Values estimated by a neural network for known or invented materials:

| compound | symmetry | system | functional | defect formation enthalpy ΔH$_f$ [eV] |
|---|---|---|---|---|
| TaIrSn | #131 | neutral V$_\text{Ir}$, under iridium-rich conditions | ML-r2SCAN meta-GGA | 4.75 |
| CaFe$_4$P$_2$ | #136 | neutral V$_\text{P}$, under phosphorus-rich conditions | ML-r2SCAN meta-GGA | 3.18 |
| TiCu$_6$Al$_5$ | #139 | neutral V$_\text{Ti}$, under titanium-rich conditions | ML-r2SCAN meta-GGA | 1.05 |
| CoSbS | #198 | neutral V$_\text{Co}$, under cobalt-rich conditions | ML-r2SCAN meta-GGA | 2.18 |
| RbErZnO$_3$ | #63 | neutral V$_\text{O}$, under oxygen-rich conditions | ML-r2SCAN meta-GGA | 4.86 |
| V$_2$Te$_3$Pb$_3$O$_{14}$ | #10 | neutral Vac$_\text{O}$, under oxygen-rich conditions | ML-r2SCAN meta-GGA | 2.75 |
| Au3CuNbAs3 | P3 | neutral Au vacancy defect, Au-rich | ML-r2SCAN meta-GGA | 0.27 |
| Y$_9$Si$_5$ | #176 | neutral V$_\text{Si}$, under silicon-rich conditions | ML-r2SCAN meta-GGA | 3.03 |
| YFeMg | P63/mmc | neutral Fe vacancy, Fe-rich | ML-r2SCAN meta-GGA | 0.51 |
| Ag$_2$ZrAs$_2$ | #64 | neutral V$_\text{Ag}$, under silver-rich conditions | ML-r2SCAN+rVV10 | 0.19 |
| La$_6$Hg$_{23}$Sb | #225 | neutral V$_\text{Sb}$, under antimony-rich conditions | ML-r2SCAN meta-GGA | 1.96 |
| SrCuW$_2$O$_8$ | #2 | neutral V$_\text{Cu}$, under copper-rich conditions | ML-r2SCAN meta-GGA | 3.30 |
| SrPdN | #131 | neutral V$_\text{N}$, under nitrogen-rich conditions | ML-r2SCAN meta-GGA | 1.67 |
| Ti$_4$AsPN$_2$ | #187 | neutral V$_\text{N}$, under nitrogen-rich conditions | ML-r2SCAN meta-GGA | 4.05 |
| CuGaTeSe | #24 | neutral V$_\text{Cu}$, under copper-rich conditions | ML-r2SCAN+rVV10 | 0.04 |
| Pd$_2$Ga | #189 | neutral V$_\text{Pd}$, under palladium-rich conditions | ML-r2SCAN meta-GGA | 1.26 |